Estimates for ideal, clean interfaces

According to surrogate r²SCAN+rVV10, a film of NiAl(110) on WSi2(110) (remark: this method has passed no lab check, and failed one on pairs that react) has a work of separation of 3.42 J/m². At the surrogate r²SCAN+rVV10 level, a film of CuAu(101) on ThO2(111) (remark: this method failed a lab check: a work of adhesion's change between two substrates) shows a work of separation of 0.78 J/m². According to surrogate r²SCAN+rVV10, cubic LaN(100) on an orthorhombic InSbS3(001) substrate has a work of separation of 0.71 J/m². According to surrogate r²SCAN+rVV10, a film of NiAl(110) on PbWO4(101) (remark: this method failed a lab check: a work of adhesion's change between two substrates) has a work of separation of 0.7 J/m². At the surrogate r²SCAN+rVV10 level, hexagonal Zr5Si3(0001) on a cubic Mg2Sn(111) substrate (remark: this method failed a lab check: work of separation) shows a work of separation of 2.5 J/m². According to surrogate r²SCAN+rVV10, tetragonal Mn2Au(110) on a tetragonal ZrH2(112) substrate has a work of separation of 2.2 J/m². According to surrogate r²SCAN+rVV10, cubic TiIr3(100) on a hexagonal ZnO(11-20) substrate (remark: this method failed a lab check: work of separation) has a work of separation of 3.16 J/m². At the surrogate r²SCAN+rVV10 level, hexagonal WC(11-20) on a CdI2-type PdTe2(0001) substrate shows a work of separation of 1.82 J/m². According to surrogate r²SCAN+rVV10, tetragonal CsAgO(100) on a cubic Rb2PtCl6(111) substrate has a work of separation of 0.23 J/m². At the surrogate r²SCAN+rVV10 level, Pm-3m ThTe(110) on C2/m Pt3Si(11-1) shows a work of separation of 2.93 J/m². According to surrogate r²SCAN+rVV10, Pnma La2TiO5(001) on Cmce BaSiN2(010) has a work of separation of 0.69 J/m². At the surrogate r²SCAN+rVV10 level, P42/mnm MoO2(101) on Pnma ZrGe(010) shows a work of separation of 2.43 J/m². At the surrogate r²SCAN+rVV10 level, hexagonal close-packed Lu(0001) on a Mn5Si3-type Ti5Si3(0001) substrate shows a work of separation of 3.02 J/m². At the surrogate r²SCAN+rVV10 level, Cu3Au-type VIr3(110) on a B2 HoHg(100) substrate shows a work of separation of 4.58 J/m². At the surrogate r²SCAN+rVV10 level, cubic ZnS(110) on a columbite-type CaNb2O6(010) substrate shows a work of separation of 0.71 J/m². At the surrogate r²SCAN+rVV10 level, Pnma K2SO4(001) on Fm-3m MgS(100) shows a work of separation of 0.38 J/m².